# Machine-learning estimates for possibly hypothetical materials (not first-principles results)

| Compound | Space group | System | Functional | Remark | Result |
|---|---|---|---|---|---|
| Bi2O2Se (112) [I4/mmm]/B6O (10-11) [R-3m] interface, lattice match 2 | - | - | ML-r2SCAN+rVV10 | this method failed a lab check | work per unit area to separate the interface into two free surfaces 2.37 J/m2 |
| PCrNi6 | Pmmn | - | ML-r2SCAN meta-GGA | - | estimated band-gap energy 0.00 eV |
| CMo3Os2Si | Fd-3m, #227 | (111) slab | ML-r2SCAN meta-GGA | - | F adsorption energy (r2SCAN) -1.39 eV |
| 1L-BiOCl in contact with Os (0001) | - | - | ML-r2SCAN+rVV10 | - | work per unit area to rigidly separate the interface 0.46 J/m2 |
| Cmce Ga(111) on Immm CsS(011) | - | - | ML-r2SCAN+rVV10 with HSE06 band edges | this method failed a lab check | electron injection barrier 1.57 eV |
| Ru3Si on a-ZrO2, with 4.5 interfacial O atoms per nm² | - | - | ML-r2SCAN meta-GGA | a learned potential made the glass; this method failed a lab check | effective work function 4.82 eV |
| As3N4SiSr12 | Im-3, #204 | neutral nitrogen vacancy (V_N), N-rich conditions | ML-r2SCAN meta-GGA | - | ΔEf 0.54 eV |
| In0.25Ga0.75As0.3125Sb0.6875/In0.6875Al0.3125As on InP(001) | - | - | ML-HSE06 + SOC | this method failed a lab check | conduction band step from In0.25Ga0.75As0.3125Sb0.6875 to In0.6875Al0.3125As -0.22 eV |
| glassy Ga–Te (9 at.% Ga and 91 at.% Te) | - | - | ML-r2SCAN+D3 | a learned potential made the glass | per-atom formation energy 0.03 eV per atom |
| AsFeRh | P-62m, #189 | - | ML-r2SCAN meta-GGA | - | free-carrier plasma frequency 2.05 eV |
| Ba0.5Sr0.5TiO3/NaNbO3 on LSAT(001) | - | - | an ML model of a dielectric-dependent hybrid + SOC | this method failed a lab check | valence band step from NaNbO3 to Ba0.5Sr0.5TiO3 0.52 eV |
| C4N5S3 | P-1 | - | ML-r2SCAN+rVV10 | - | estimated band-gap energy 0.34 eV |
| MgN3Ti2 | I4/mmm, #139 | (001) slab | ML-r2SCAN meta-GGA | - | E_vac − EF 2.70 eV |
| Sb2Se5Ta2 | P-3m1, #164 | - | ML-r2SCAN+rVV10 | - | bulk modulus B0 42.3 GPa |
| Rb2TiF6 (rubidium hexafluorotitanate) | P-3m1, #164 | - | ML-r2SCAN meta-GGA | - | estimated band-gap energy 5.53 eV |
| La2LiS6U | P2_1/c, #14 | (001) slab | ML-r2SCAN meta-GGA | - | surface energy γ 0.57 J/m2 |